{"formula": "Mn4NbGa19", "sg": "I4/mmm", "xc": "ML-DFT (r2SCAN)", "sound velocity vT (shear mode) [km s⁻¹]": 2.6}
{"formula": "orthorhombic SrAgSn2", "sg": "Cmcm", "xc": "ML-DFT (r2SCAN)", "hydrostatic bulk modulus [GPa]": 48}
{"formula": "rhombohedral BHS", "sg": "R3m", "xc": "ML-r²SCAN+rVV10", "sound velocity vT (shear mode) [km s⁻¹]": 3.9}
{"formula": "hexagonal Bi2Ge3O9", "sg": "P63/m", "xc": "ML-r²SCAN shifted to the HSE06 gap", "RI at 589 nm": 1.9}